# Machine-learning estimates for possibly hypothetical materials

Within ML-r2SCAN+rVV10 with HSE06 band edges, N on the O site in GeO (P63/mmc) (remark: further charges may be stable) is found to have an acceptor level (-/0) above Ev of 0.37 eV.
Within ML-r2SCAN with HSE06 band edges, N on the Sb site in MgTa2Ir3Sb3 (Cc) (remark: further charges may be stable) is found to have an acceptor level (-/0) above Ev of 0.62 eV.
Within ML-hybrid DFT (HSE06), Ni on the Mg site in CaMgP2O7 (P-1) (remark: further charges may be stable) is found to have an acceptor level (-/0) above Ev of 5.30 eV.
Within ML-hybrid DFT (HSE06), Li on the Tm site in CeTm3S6 (P21/m) (remark: further charges may be stable; 4f levels left out) is found to have an acceptor level (-/0) above Ev of 0.25 eV.
Al on the Hf site in Cu2HfTe2Se (C2/m) was studied in ML-hybrid DFT (HSE06) (remark: further charges may be stable), where its acceptor level (-/0) above Ev equals 0.02 eV.
A vacancy on the Te sublattice in MoTe2 (P63/mmc) was studied in ML-hybrid DFT (HSE06) (remark: further charges may be stable), where its acceptor level (-/0) above Ev equals 0.81 eV.
Within ML-hybrid DFT (HSE06), Zr on the La site in La2WO6 (Pmn21) (remark: further charges may be stable) is found to have an acceptor level (-/0) above Ev of 4.17 eV.
Within ML-r2SCAN with HSE06 band edges, Ga on Ti's site in CaTiSiO5 (C2/c) (remark: further charges may be stable) is found to have an acceptor level (-/0) above Ev of 1.26 eV.